These calculated values have been blurred a little, so none is exact.

If approximate HSE06 (VASP, on a learned potential's structure, coarse mesh) is used for a Σ19(331) grain boundary in Ir with P at interstitial site 1, the resulting segregation energy per defect is about -2.6 eV.
Applied to the O–Si complex (O_i–Si_Hf) in orthorhombic hafnium oxide (Pca2_1, #29), approximate HSE06 gives the binding energy (positive if they attract) (Fermi level at mid-gap) as 0.54 eV.
For interstitial F at the AlAs/GaAs(001) interface (2D concentration of 0.78×10¹⁴ atoms per cm²), the segregation energy (from the interior of GaAs) expected from approximate r2SCAN is -0.80 eV.
The approximate HSE06 segregation energy (from the interior of GaN) for interstitial H at the In0.25Ga0.75N/GaN(0001) interface (2D concentration of 2.85×10¹⁴ atoms per cm²) is -0.6 eV.
For the aluminum impurity occupying silicon site 1 in plane 3, surrounded by 4 Si, at an amorphous Ti0.50Si0.50 contact on silicon (sample 11), the shift of the electron barrier expected from approximate r2SCAN (Ansatz, unrelaxed, k points: 2) is about 0.18 eV.
Approximate HSE06+SOC puts the segregation energy from the bulk for an amorphous Ti0.62(Si,Ge)0.38 contact on Si0.5Ge0.5 (sample 3) with Sb in place of the plane-1 Si atom at site 1 (adjacent to 3 Ti, 2 Ge and 1 Si) at about -1.47 eV.
Here the work of separation for a film of tetragonal InGaAs2(112) [zincblende (110)] on C-type Lu2O3(110) is given by approximate r2SCAN+rVV10 as about 0.69 J/m².
The table lists the approximate r2SCAN transition level above valence band (-1/-2) for the vacancy–vacancy complex (V_F–V_F) in fluorite calcium fluoride (remark: at or just beyond a band edge in HSE06) as about 8.68 eV.
The approximate r2SCAN partition energy (inside GaAs less inside Ge) for F as an interstitial at the interface of GaAs on Ge(110) (1.46×10¹⁴ per cm²) is about -0.13 eV.
For the junction between Al0.875Ga0.125N and Al0.5Ga0.5N, (0001) orientation, at the in-plane lattice constant of AlN, the electron barrier from the first layer into the second at the approximate HSE06+SOC level of theory is about -0.64 eV.
If approximate r2SCAN+rVV10 is used for a film of orthorhombic ZnGeN2(100) on 6H SiC(0001)B, the resulting work of separation is about 3.31 J/m².
In this work, the binding energy (positive if they attract) (between neutral defects) for the Hf–F complex (Hf_Al–F_O) in theta-alumina (C2/m, #12) at the approximate HSE06 level is 1.52 eV.
